PaFeSb (space group F-43m) was studied in ML-r²SCANh, where its electronic permittivity equals 22.4.
Cu2V2S7 (space group C2/c) was studied in ML-hybrid DFT (HSE06), where its electronic permittivity equals 7.47.